About these data: all values are estimated by a machine-learned model of the named method and are neither calculated nor measured. Some random noise has been added.

What does ML-r2SCAN give for the work of separation (relaxed separated slabs minus the joined interface, per unit area, with the impurity on its preferred side) of the Re(0001)/Ta-ended CuAl2-type Ta2B(001) junction incorporating 9.0 atoms of H per square nanometre (remark: not checked against measurements)? about 3.82 J/m².
Note on an interface between amorphous AlLaO3 and Ge(001) containing substitutional Mg on the Ge site (remark: an idealized interface; a learned potential made the glass): interface segregation energy (lowest-energy interface site minus semiconductor bulk site) with ML-r2SCAN is -2.29 eV.
Q: What is the ML-HSE06 pair binding strength (energy by which the neutral pair lies below its separate neutral constituents) for the Na_Ge substitutional defect and N at an interstitial site side by side in GeO2 (P42/mnm)? A: 3.25 eV.
The short answer is that the ML-HSE06 defect-pair binding energy (all species neutral, positive for attraction) for an interstitial vanadium atom and B substituting for Ge on neighbouring sites in rutile GeO2 is 6.1 eV.
For one Au atom in an interstitial position as a nearest neighbour of S on the O sublattice in SnO2, ML-HSE06 gives the pair dissociation energy (energy needed to split the neutral pair into isolated neutral defects) as 0.1 eV.
The predicted total complex binding energy (summed formation energies of the neutral constituents minus that of the neutral cluster) for a cluster of one Bi and one Zn substituted next to a vacancy in silicon, using ML-HSE06, is 4.1 eV.
ML-r2SCAN predicts the interface segregation energy (referenced to the dopant inside the semiconductor, negative if the best interface site attracts it) for one Co atom in an interstitial position at the junction of YGe and Ge(001) (remark: an idealized interface) to be about -2.0 eV.
If you need the bulk-to-interface transfer energy (dopant energy at the best interface site minus that in the semiconductor) for Si on the Ge sublattice at the Ge(001) face beneath a layer of Sr (remark: an idealized interface), ML-r2SCAN gives about 0.1 eV.
For Ag(001) on PtCoO2(01-12) (delafossite structure) with Al at a dose of 1.0e15 cm^-2 trapped beneath the film (remark: not checked against measurements), the impurity-modified work of separation expected from ML-r2SCAN is 1.9 J/m2.
The entry for the first-neighbour pair formed by Bi on the N sublattice and C at a site normally held by B in cubic BN records the ML-HSE06 binding energy (neutral pair relative to its separate neutral parts, positive if bound) as 1.1 eV.
With ML-HSE06, the neutral complex binding energy for the nearest-neighbour configuration of B at an interstitial site and the Au interstitial in GeO2 (P3121) is 2.03 eV.
We consider substitutional Cd on the Al site and an empty As lattice site side by side in AlAs, for which the ML-HSE06 binding energy (cost of moving the two defects far apart, all species neutral) is 2.84 eV.
For the Te_As substitutional defect adjacent to the Mg_Ga substitutional defect in InGaAs2, the ML-HSE06 complex binding energy (sum of the two neutral formation energies minus that of the neutral pair) is about 1.5 eV.
The ML-HSE06 data give the pair binding energy (energy of the isolated neutral defects minus that of the neutral pair) for the P_S substitutional defect and the Sc interstitial in adjacent positions in the bulk 2H-MoS2 lattice as about 1.7 eV.
